Output of a DFT surrogate:

When Cmcm CsCuO(100) on P-3m1 MgO2H2(0001) is calculated with ML-r2SCAN+rVV10 with HSE06 band edges, the valence offset (film less substrate) is 2.6 eV.

When the (112) surface of K2CuAs (space group Cmcm) (from the bulk band edges) is calculated with ML-HSE06 hybrid DFT, the ionization potential is 3.0 eV.